Surrogate-model predictions

compound; functional; remark; ideal work of separation [J m-2]
kesterite Cu2ZnGeTe4 (001)/cubic ScNiSb (100) interface; ML-predicted r²SCAN+rVV10; -; 1.86
monoclinic NbSe3 (001)/β-W (100) interface; ML-predicted r²SCAN+rVV10; -; 3.04
rock-salt LiF (100)/cubic NbRuSb (100) interface; ML-predicted r²SCAN+rVV10; -; 0.46
fluorite CaF2 (111)/trigonal CaCd2As2 (0001) interface; ML-predicted r²SCAN+rVV10; -; 0.33
tetragonal Ba2Nb5O9 (001)/tetragonal Ga2AsP (100) [zincblende (110)] interface; ML-predicted r²SCAN+rVV10; this method failed a lab check: work of separation; 0.87
rock-salt HoS (100)/C15 YPt2 (111) interface; ML-predicted r²SCAN+rVV10; -; 2.17
CoAl(110) on TiAl-ended Ti3AlC(111) (antiperovskite structure); ML-predicted r²SCAN+rVV10; this method has passed no lab check, and failed one on pairs that react; 4.22
hexagonal Pt2B (0001)/orthorhombic Si2N2O (010) interface; ML-predicted r²SCAN+rVV10; this method failed a lab check: work of separation; 2.19